| Compound | Functional | Remark | Φ<sub>Bp</sub> [eV] |
|---|---|---|---|
| monoclinic HfTe<sub>3</sub>(001)/tetragonal SrTiN<sub>2</sub>(001) Schottky contact | ML-r2SCAN+rVV10 with HSE06 band edges | this method failed a lab check | 0.36 |
| hexagonal Ti<sub>3</sub>SiC<sub>2</sub>(10-12)/hexagonal CdS(10-10) Schottky contact | ML-r2SCAN+rVV10 with HSE06 band edges | this method failed a lab check | 2.05 |
| P-6m2 MoP(10-10) on P-62m CaAgP(10-10) | ML-r2SCAN+rVV10 with HSE06 band edges | this method failed a lab check | 0.05 |
| hexagonal Cd(0001)/tetragonal HfSiO<sub>4</sub>(100) Schottky contact | ML-r2SCAN+rVV10 with HSE06 band edges | this method failed a lab check | 5.23 |